1. trigonal La4Zr3O12 in No. 145: ML-HSE06 estimated energy band gap 5.49 eV